Surrogate-model predictions for possibly hypothetical materials (not first-principles results):

Calculations on the Sr0.5Ba0.5HfO3/LaGaO3 heterojunction, strained to KTaO3 (001) with an ML model of a dielectric-dependent hybrid+SOC (remark: this method failed a lab check) yield a hole barrier from the first layer into the second of -0.38 eV.

Calculations on the Ag0.5K0.5NbO3/AgTaO3 heterojunction, strained to PrScO3 (001) with an ML model of a dielectric-dependent hybrid+SOC (remark: this method failed a lab check) yield a hole barrier from the first layer into the second of -0.16 eV.

Calculations on the BiSc0.25Al0.75O3/NaSbO3 heterojunction, strained to SrTiO3 (001) with an ML model of a dielectric-dependent hybrid+SOC (remark: this method failed a lab check) yield a hole barrier from the first layer into the second of 1.51 eV.

With an ML model of a dielectric-dependent hybrid+SOC, we obtain for the β-In0.5Al1.5O3/β-In0.5Al0.5GaO3 heterojunction, strained to β-Ga2O3 (001) (remark: this method failed a lab check) a hole barrier from the first layer into the second of -0.50 eV.

Calculations on the CaTi0.25Zr0.75O3/LaIn0.25Al0.75O3 heterojunction, strained to GdScO3 (001) with an ML model of a dielectric-dependent hybrid+SOC (remark: this method failed a lab check) yield a hole barrier from the first layer into the second of -0.19 eV.

Calculations on the β-Sc1.75In0.25O3/β-Ga2O3 heterojunction, strained to β-Ga2O3 (−201) with an ML model of a dielectric-dependent hybrid+SOC (remark: this method failed a lab check) yield a hole barrier from the first layer into the second of 0.10 eV.

Calculations on the β-Ga2O3/β-Al0.25In0.5Ga1.25O3 heterojunction, strained to β-In0.25Ga1.75O3 (010) with an ML model of a dielectric-dependent hybrid+SOC (remark: this method failed a lab check) yield a hole barrier from the first layer into the second of -0.10 eV.

With an ML model of a dielectric-dependent hybrid+SOC, we obtain for the NaNbO3/SrZrO3 heterojunction, strained to BiGa0.75Sc0.25O3 (001) (remark: this method failed a lab check) a hole barrier from the first layer into the second of 0.32 eV.

Calculations on the NaTaO3/Sr0.5Pb0.5Hf0.5Ge0.5O3 heterojunction, strained to NdGaO3 (001) with an ML model of a dielectric-dependent hybrid+SOC (remark: this method failed a lab check) yield a hole barrier from the first layer into the second of -1.24 eV.

With an ML model of a dielectric-dependent hybrid+SOC, we obtain for Ca0.5Pb0.5SnO3/NaTa0.25Nb0.75O3 on Ba0.5Pb0.5TiO3(001) (remark: this method failed a lab check) a hole barrier from the first layer into the second of 0.72 eV.

Calculations on the YSc0.75Ga0.25O3/Ba0.5Sr0.5Sn0.75Ge0.25O3 heterojunction, strained to SrTiO3 (001) with an ML model of a dielectric-dependent hybrid+SOC (remark: this method failed a lab check) yield a hole barrier from the first layer into the second of 0.49 eV.

Calculations on the LaScO3/Sr0.5Ba0.5TiO3 heterojunction, strained to SrTiO3 (001) with an ML model of a dielectric-dependent hybrid+SOC (remark: this method failed a lab check) yield a hole barrier from the first layer into the second of -0.22 eV.

Calculations on SrGeO3/K0.5Ag0.5TaO3 on BiScO3(001) with an ML model of a dielectric-dependent hybrid+SOC (remark: this method failed a lab check) yield a hole barrier from the first layer into the second of 0.12 eV.

Calculations on the β-Ga2O3/β-Ga1.75Al0.25O3 heterojunction, strained to β-Al1.25In0.25Ga0.5O3 (−201) with an ML model of a dielectric-dependent hybrid+SOC (remark: this method failed a lab check) yield a hole barrier from the first layer into the second of 0.02 eV.

With an ML model of a dielectric-dependent hybrid+SOC, we obtain for the PbTiO3/Pb0.5Sr0.5ZrO3 heterojunction, strained to SrTiO3 (001) (remark: this method failed a lab check) a hole barrier from the first layer into the second of 0.09 eV.

Calculations on β-Al0.25In0.5Ga1.25O3/β-Al0.75In0.25GaO3 on β-Ga2O3(001) with an ML model of a dielectric-dependent hybrid+SOC (remark: this method failed a lab check) yield a hole barrier from the first layer into the second of 0.22 eV.

Calculations on the BaTi0.75Sn0.25O3/K0.5Na0.5Ta0.75Nb0.25O3 heterojunction, strained to SrTiO3 (001) with an ML model of a dielectric-dependent hybrid+SOC (remark: this method failed a lab check) yield a hole barrier from the first layer into the second of 0.20 eV.

With an ML model of a dielectric-dependent hybrid+SOC, we obtain for the Na0.5K0.5SbO3/SrSnO3 heterojunction, strained to PbHfO3 (001) (remark: this method failed a lab check) a hole barrier from the first layer into the second of 0.35 eV.

With an ML model of a dielectric-dependent hybrid+SOC, we obtain for the BaZrO3/Ag0.5K0.5TaO3 heterojunction, strained to BaTiO3 (001) (remark: this method failed a lab check) a hole barrier from the first layer into the second of -0.45 eV.

With an ML model of a dielectric-dependent hybrid+SOC, we obtain for the CaSnO3/La0.5Bi0.5Al0.25Lu0.75O3 heterojunction, strained to PbZr0.75Ti0.25O3 (001) (remark: this method failed a lab check) a hole barrier from the first layer into the second of -1.59 eV.

With an ML model of a dielectric-dependent hybrid+SOC, we obtain for the PbSn0.25Hf0.75O3/CaHfO3 heterojunction, strained to PbHfO3 (001) (remark: this method failed a lab check) a hole barrier from the first layer into the second of 1.00 eV.

Calculations on the β-AlGaO3/β-In0.5Al1.5O3 heterojunction, strained to β-Ga2O3 (010) with an ML model of a dielectric-dependent hybrid+SOC (remark: this method failed a lab check) yield a hole barrier from the first layer into the second of 0.24 eV.

Calculations on the AgSbO3/KTaO3 heterojunction, strained to Ca0.5Pb0.5TiO3 (001) with an ML model of a dielectric-dependent hybrid+SOC (remark: this method failed a lab check) yield a hole barrier from the first layer into the second of 0.87 eV.

Calculations on KNbO3/BaZrO3 on Ba0.5Sr0.5Hf0.25Sn0.75O3(001) with an ML model of a dielectric-dependent hybrid+SOC (remark: this method failed a lab check) yield a hole barrier from the first layer into the second of 0.52 eV.

Calculations on the LaIn0.75Al0.25O3/YScO3 heterojunction, strained to SrSnO3 (001) with an ML model of a dielectric-dependent hybrid+SOC (remark: this method failed a lab check) yield a hole barrier from the first layer into the second of 0.13 eV.

Calculations on the Ca0.5Pb0.5Zr0.5Hf0.5O3/KTaO3 heterojunction, strained to Ba0.5Pb0.5Hf0.75Ti0.25O3 (001) with an ML model of a dielectric-dependent hybrid+SOC (remark: this method failed a lab check) yield a hole barrier from the first layer into the second of 0.84 eV.

Calculations on the BiScO3/CaSn0.75Hf0.25O3 heterojunction, strained to CaHfO3 (001) with an ML model of a dielectric-dependent hybrid+SOC (remark: this method failed a lab check) yield a hole barrier from the first layer into the second of 1.52 eV.

Calculations on the Bi0.5Y0.5GaO3/PbZrO3 heterojunction, strained to BaTi0.5Ge0.5O3 (001) with an ML model of a dielectric-dependent hybrid+SOC (remark: this method failed a lab check) yield a hole barrier from the first layer into the second of 0.02 eV.

With an ML model of a dielectric-dependent hybrid+SOC, we obtain for the β-AlGa0.75In0.25O3/β-Ga1.75In0.25O3 heterojunction, strained to β-Al0.5Ga1.5O3 (001) (remark: this method failed a lab check) a hole barrier from the first layer into the second of -0.16 eV.

With an ML model of a dielectric-dependent hybrid+SOC, we obtain for the PbSnO3/Bi0.5Y0.5ScO3 heterojunction, strained to Sr0.5Ca0.5Ge0.5Ti0.5O3 (001) (remark: this method failed a lab check) a hole barrier from the first layer into the second of -0.45 eV.

With an ML model of a dielectric-dependent hybrid+SOC, we obtain for Ba0.5Sr0.5Ti0.5Ge0.5O3/K0.5Na0.5TaO3 on LaScO3(001) (remark: this method failed a lab check) a hole barrier from the first layer into the second of 0.27 eV.

With an ML model of a dielectric-dependent hybrid+SOC, we obtain for KTa0.5Sb0.5O3/CaHfO3 on Ba0.5Pb0.5Zr0.5Ge0.5O3(001) (remark: this method failed a lab check) a hole barrier from the first layer into the second of -0.05 eV.